Estimated by a model fitted to DFT

When Pnma PdGe(101) on Cmcm TaB(111) is calculated with surrogate r2SCAN+rVV10, the separation work is 3.2 J/m2.
When Pb(111) bonded to NiSi(210) is calculated with surrogate r2SCAN+rVV10 (remark: this method has passed no lab check, and failed one on pairs that react), the ideal work of separation (W_sep) is 1.58 J/m2.
When Fm-3m Ca(111) on C2/c NdNbO4(22-1) is calculated with surrogate r2SCAN+rVV10 (remark: this method failed a lab check: work of separation), the separation work is 1.73 J/m2.
We ran surrogate r2SCAN+rVV10 on P4132 Ta3Al2C(110) on Pm-3m FeCo(110) and found that its separation work is 3.86 J/m2.